A fitted model's guesses for real and hypothetical materials (not first-principles results)

LaMg3P3 [R-3] by ML-r2SCAN+rVV10 → mean lattice thermal conductivity with one isotope of each element at 300 K by the Boltzmann equation in r2SCAN 5 W/(m K)
P63mc InN(0001)A on P-31m PbSb2O6(10-12) by ML-r2SCAN+rVV10 with HSE06 band edges → valence offset (film less substrate) 0.7 eV
Ca2Rh3Zn (0001) [R-3m] by ML-RPBE → adsorption energy of N by RPBE -1.0 eV
Y4Fe9Ni3B4 [P4mm] by ML-r2SCAN → phonon-limited resistivity at 300 K 62 μΩ cm
a-Si24.4Mg15.6Y2.1O38.8N19.1 by ML-r2SCAN+rVV10 (remark: a learned potential made the glass) → density 3.0 g/cm³
CuIrTe2 (0001) [R-3m] by ML-r2SCAN+rVV10 → work function 4.5 eV
I41/amd Sn(100) on F-43m InP(111)B by ML-r2SCAN+rVV10 (remark: this method failed a lab check) → work of separation 1.1 J/m²
La4Sn2N [I4/mmm] by ML-r2SCAN → bulk modulus 61 GPa